# Surrogate-model predictions for real and hypothetical materials

ML-r2SCAN run on Zn2AlIO7 (Pc, no. 7) finished: electronic dielectric permittivity ε_el (r2SCAN meta-GGA) = 3.96
ML-r2SCAN+U and HSE06 run on AlSn2NbO6 (R3, no. 146) finished: high-frequency dielectric constant ε_∞ = 4.60
ML-PBE0 run on RaMgHf7O16 (P1, no. 1) finished: high-frequency dielectric constant ε_∞ = 3.84
ML-r2SCAN run on K3Mg2Cu3O6 (P42/m) finished: electronic dielectric permittivity ε_el (r2SCAN meta-GGA) = 3.93